1. La₁₆FeCo₁₅Sb₃₂ (I-42m, tetragonal): ML-r2SCAN+rVV10 estimated bandgap energy 0.0 eV
2. LiLa3YCr2O13 (R-3): ML-DFT (r2SCAN) estimated bandgap energy 0.1 eV
3. AlTi₂O₄ (Imm2, orthorhombic): ML-DFT (r2SCAN) estimated bandgap energy 0.0 eV
4. Pt6AgTi (P-3): ML-DFT (r2SCAN) estimated bandgap energy 0.0 eV
5. Ba4Sm4Co4Mn2Fe2O21 (P-4m2): ML-r2SCANh (remark: 4f levels left out) estimated bandgap energy 1.1 eV
6. Sr₅Bi₂OS (P4/mmm, tetragonal): ML-r2SCAN+rVV10 estimated bandgap energy 1.1 eV
7. Ca4Al5V3O16 (Pmn21): ML-r2SCAN+U estimated bandgap energy 1.3 eV
8. Ba₁₄Bi₂Se₅S₅ (I4/mmm, tetragonal): ML-r2SCAN+rVV10 estimated bandgap energy 0.0 eV
9. Zr₁₄H₂₂P₂Sn (Cmcm, orthorhombic): ML-r2SCAN+rVV10 estimated bandgap energy 0.0 eV
10. HfNi₂ (Fd-3m, cubic): ML-DFT (r2SCAN) estimated bandgap energy 0.0 eV
11. Y₃RuO₇ (C222₁, orthorhombic): ML-r2SCANh estimated bandgap energy 2.0 eV
12. Ba₉Na₇Ir₃Se₂O₂₄ (R-3c, rhombohedral): ML-DFT (r2SCAN) estimated bandgap energy 0.8 eV
13. Nb₂SiTe₄ (P2₁/c, monoclinic): ML-DFT (r2SCAN) estimated bandgap energy 0.1 eV
14. La3PdTh7 (Cmcm): ML-DFT (r2SCAN) estimated bandgap energy 0.0 eV
15. BaC₂ (Cmmm, orthorhombic): ML-DFT (r2SCAN) estimated bandgap energy 1.7 eV
16. SrCaNd4InSi2Ni8 (Immm): ML-DFT (r2SCAN) (remark: 4f levels left out) estimated bandgap energy 0.0 eV
17. Zn4Ga10Fe5Co5 (P4/mbm): ML-DFT (r2SCAN) estimated bandgap energy 0.0 eV
18. Zr₄PtNb₆ (Cmmm, orthorhombic): ML-DFT (r2SCAN) estimated bandgap energy 0.0 eV
19. C₁₂H₁₀AgN₃O₅ (C2, monoclinic): ML-r2SCAN+rVV10 estimated bandgap energy 2.2 eV
20. CaAg4In2Ga (R-3m): ML-DFT (r2SCAN) estimated bandgap energy 0.0 eV
21. Mn₂Hf₃Se₈ (R-3c, rhombohedral): ML-r2SCAN+rVV10 estimated bandgap energy 0.7 eV
22. Li3BaSb2 (C2/m): ML-r2SCAN+rVV10 estimated bandgap energy 0.1 eV
23. PtCrN₂ (P-6, hexagonal): ML-DFT (r2SCAN) estimated bandgap energy 0.0 eV
24. Tb3Ga8PtICl3 (P21/c): ML-r2SCAN+rVV10 (remark: 4f levels left out) estimated bandgap energy 0.0 eV
25. Mg₂Zn₃Sc (P2/m, monoclinic): ML-DFT (r2SCAN) estimated bandgap energy 0.0 eV
26. CrTi₅Sn₄ (P4/mmm, tetragonal): ML-DFT (r2SCAN) estimated bandgap energy 0.0 eV
27. CuNi₃Pt₁₂ (Amm2, orthorhombic): ML-DFT (r2SCAN) estimated bandgap energy 0.0 eV
28. Sr3Sc2P4 (Pnma): ML-r2SCAN+rVV10 estimated bandgap energy 1.5 eV
29. NiPt₂Si₄ (R-3m, rhombohedral): ML-DFT (r2SCAN) estimated bandgap energy 0.0 eV
30. Ba₈Sr₈Br₇N₈Cl (Pc, monoclinic): ML-DFT (r2SCAN) estimated bandgap energy 1.6 eV
31. Ta₅V₅Co₆ (P4bm, tetragonal): ML-DFT (r2SCAN) estimated bandgap energy 0.0 eV
32. MgLa₆In₅ (Cmmm, orthorhombic): ML-DFT (r2SCAN) estimated bandgap energy 0.0 eV